Estimates, from a fitted model

Each compound, then its ML-estimated modulus of rigidity [GPa]
Y2TaFeB7Mo3 = 150
yttrium cobalt oxide (Y1.96Co0.04O3) = 66
aluminum chromium oxide (Al2CrO6) = 56
orthorhombic magnesium manganese oxide (Mg3MnO4) (Pmn21, No. 31) = 100
AlB2Ru2 = 130
Cr2BI = 52
Al0.9Pt3.1 intermetallic = 90
Eu2Ge2O7 = 51
Ti3GaCN = 130
Cd2Si = 33
Sr6HfGa6Te2S15 = 21
zinc indium nickel antimonide (ZnInNi2Sb2) = 40
SrCo(SiO3)2 (C2/c) = 59
MgSe2O7 = 27
Fe2.925Ca0.081Mg0.069Al1.9Ge3O11.9S0.1 = 90
TiFe0.98Co0.25SbRu0.02 = 71
ytterbium zinc cadmium arsenide (Yb3Zn2Cd2As4) = 34
MoC (molybdenum monocarbide) = 240
Ni2N (dinickel nitride) = 66
YbEu4Ru = 13
vanadium phosphide (V6P) = 90
manganese zinc oxide (Mn0.98Zn0.02O2) = 100
AlNd2Co2 = 26
copper platinum boride (Cu2PtB2) = 68
Eu0.5Sr0.5 = 7.3
Ta2AlO = 100
Hg3TePb3Se5 = 13
Ti3Cd2O8 = 53
Sb11Se3 = 20
gallium silver oxide (GaAg5O4) = 18
Y3ZnSbO8 = 69
Fe3Ge0.9B0.1 = 61